Approximate values from a learned model for materials that may not exist (not calculations).

We ran ML-RPBE on TaSiTe(001) in P4/nmm, tetragonal and found that its OH adsorption energy (RPBE) is 1.27 eV. We ran ML-RPBE on GaZn2Ti3(010) in Cmmm, orthorhombic and found that its ΔE_H (RPBE) is -0.42 eV. We ran ML-RPBE on MoZr15N16(10-10) in P-6m2, hexagonal and found that its ΔE_N (RPBE) is -1.09 eV. When HfSi3Ni14(0001) in P63/m, hexagonal is calculated with ML-r2SCAN, the r2SCAN-calculated nitrogen adsorption energy ΔE_N is -0.51 eV.